Estimated by a model fitted to DFT

Calculations on Pm-3m MgAu(111) on P63/mmc Be(0001) with surrogate r2SCAN+rVV10 yield an interface separation energy of 2.35 J/m2.

With surrogate r2SCAN+rVV10, we obtain for the tetragonal NdOBr (001)/tetragonal BiOCl (001) interface an interface separation energy of 0.46 J/m2.

Calculations on I41md NbAs(001) on P4/mmm TiAlN2(001) [rock salt (100)] with surrogate r2SCAN+rVV10 yield an interface separation energy of 2.86 J/m2.

With surrogate r2SCAN+rVV10, we obtain for the cubic BeSe (110)/rhombohedral Ge<sub>4</sub>As<sub>2</sub>Te<sub>7</sub> (0001) interface an interface separation energy of 0.25 J/m2.

Calculations on the tetragonal TiAlN<sub>2</sub> (001) [rock salt (100)]/orthorhombic Bi<sub>2</sub>SiO<sub>5</sub> (110) interface with surrogate r2SCAN+rVV10 (remark: this method failed a lab check: work of separation) yield an interface separation energy of 1.9 J/m2.

With surrogate r2SCAN+rVV10, we obtain for the B2 HoRh (110)/hexagonal ZnO (10-10) interface (remark: this method failed a lab check: work of separation) an interface separation energy of 2.25 J/m2.

With surrogate r2SCAN+rVV10, we obtain for the hexagonal TiB<sub>2</sub> (0001)/trigonal CaZn<sub>2</sub>As<sub>2</sub> (10-11) interface (remark: this method failed a lab check: work of separation) an interface separation energy of 2.45 J/m2.

With surrogate r2SCAN+rVV10, we obtain for the hexagonal La (0001)/orthorhombic NbB (010) interface an interface separation energy of 3.06 J/m2.

With surrogate r2SCAN+rVV10, we obtain for the trigonal ZrTe<sub>2</sub> (0001)/tetragonal Ta<sub>2</sub>Se (001) interface an interface separation energy of 0.42 J/m2.

Calculations on Cmcm YGe(001) on R-3m RbLuSe2(0001) with surrogate r2SCAN+rVV10 (remark: this method failed a lab check: work of separation) yield an interface separation energy of 0.2 J/m2.

Calculations on the tetragonal Si<sub>3</sub>Ge (112) [diamond structure (110)]/tetragonal InGaP<sub>2</sub> (100) [zincblende (110)] interface with surrogate r2SCAN+rVV10 yield an interface separation energy of 2.47 J/m2.

With surrogate r2SCAN+rVV10, we obtain for the cubic TbHg (100)/Pu2C3-type Y<sub>2</sub>C<sub>3</sub> (100) interface an interface separation energy of 2.8 J/m2.

Calculations on the cubic CeO<sub>2</sub> (110)/orthorhombic InGaN<sub>2</sub> (100) [wurtzite (11-20)] interface with surrogate r2SCAN+rVV10 yield an interface separation energy of 1.15 J/m2.

With surrogate r2SCAN+rVV10, we obtain for the cubic ZrRu (100)/monoclinic VS<sub>4</sub> (010) interface (remark: this method failed a lab check: work of separation) an interface separation energy of 4.38 J/m2.

Calculations on the tetragonal Ta<sub>5</sub>Si<sub>3</sub> (101)/hexagonal Tm (10-10) interface with surrogate r2SCAN+rVV10 yield an interface separation energy of 3.48 J/m2.

Calculations on P-31m Ta2N(10-10) on F-43m BeS(110) with surrogate r2SCAN+rVV10 (remark: this method failed a lab check: work of separation) yield an interface separation energy of 1.89 J/m2.